## amorphous Mg81Ni19 oxide
ML-r²SCAN+rVV10 results
remark: a learned potential made the glass
elastic modulus: 122 GPa

## a-Al–Si–Ga–O (21.6 at.% Al, 11 at.% Si, 5.3 at.% Ga and 62.2 at.% O)
ML-r²SCAN+rVV10 results
remark: a learned potential made the glass
elastic modulus: 114 GPa

## amorphous Mo70Y18Al12 oxynitride with 41% N
ML-r²SCAN+rVV10 results
remark: a learned potential made the glass
elastic modulus: 117 GPa

## a-NiH (atomic ratio Ni:H = 68:32, density 1.620 g/cm³)
ML-r²SCAN+rVV10 results
remark: a learned potential made the glass
elastic modulus: 90 GPa